an ML model of a dielectric-dependent hybrid + SOC predicts that the β-(AlxGa1−x)2O3 (x = 0.375)/β-(AlxIn1−x)2O3 (x = 0.75) heterojunction grown on β-Ga2O3(−201) (remark: this method failed a lab check) has an electron barrier from the first layer into the second of 0.4 eV. ML-r2SCAN predicts that amorphous 43Ga2O3–42In2O3–15Y2O3 (mol%) (remark: a learned potential made the glass) has a static dielectric constant of 15. ML-r2SCAN predicts that the YKHP3O10 (102) surface in P-1 (from the bulk band edges) has an ionization potential of 7.7 eV. ML-r2SCAN gives ReW on amorphous HfO2 (remark: a learned potential made the glass) a unrelaxed work of separation of 3.0 J/m². ML-HSE06 + SOC predicts that the Ge1−xSnx (x = 0.125)/In0.25Al0.1875Ga0.5625As0.875Sb0.125 heterojunction grown on Si0.25Ge0.75(001) (remark: this method failed a lab check) has a hole barrier from the first layer into the second of 0.6 eV. ML-r²SCAN with HSE06 band edges gives Al at the Gd position (Al_Gd) in YGd2La9O18 in Pm (at the chemical potential limit most favorable to the defect) (remark: further charges may be stable) a formation energy with Fermi level in mid gap of 1.7 eV. ML-r²SCAN+U predicts that a neutral missing O atom (v_O) in zinc aluminate in I41/amd (under oxygen-rich conditions) has a defect formation energy of 6.3 eV. ML-r²SCAN+rVV10 gives PbAg2Cl4 in I4/mmm a bulk modulus of 43 GPa. ML-r²SCAN+rVV10 predicts that Mo(110) on Ca-terminated CaTiO3(010) (remark: this method failed a lab check) has a work of separation of 1.3 J/m². ML-r²SCAN+D4 gives NeB2 in P-3m1 an estimated band gap of 1.8 eV. ML-HSE06 gives a missing Se atom (v_Se) in TiLa3Se6 in Cmc21 (remark: further charges may be stable) a transition level above valence band (+1/0) of 1.6 eV. ML-r²SCAN with HSE06 band edges predicts that Ge on O's site in CaZnSi2O6 in C2/c (in the growth that favours it most) (remark: further charges may be stable) has a formation energy with Fermi level in mid gap of 4.0 eV.